Estimates, from a fitted model

Columns: ML-estimated forbidden gap [eV]; ML-estimated melting point T_m [K]; ML-estimated bulk modulus [GPa]
S13 Sn4 Sr2 Y2 = 1.56, 1258, 52
BiSBO2 = 2.30, 1008, 45
Nb0.05La0.95F3 = 4.50, 1504, 80
Cd12Si17(B4O29)2 = 5.35, 1570, 130
YCr0.6Fe0.4O3 = 1.91, 2201, 190
Ge6 N2 O12 Sr3 = 4.37, 1607, 80
O8 P1 Se2 Tl1 = 4.44, 723, 28
P42/nmc Zn3As0.18P1.82 = 1.31, 1411, 72
Bi2 Co1 O6 V1 = 1.71, 1249, 80
H3B8O3 = 4.03, 735, 25
R-3m HoZnAsO = 1.86, 1885, 100
Sb8Pb6.9Sr0.1S19 = 1.41, 915, 32
Ga1 P4 S9 Sc1 = 2.32, 871, 23
Se4 Sm2 Zn1 = 1.87, 1587, 58
Ag3 Cs1 Ga6 Se14 Tb2 = 1.95, 1237, 39
SrMn2Te2O11 = 1.93, 1407, 90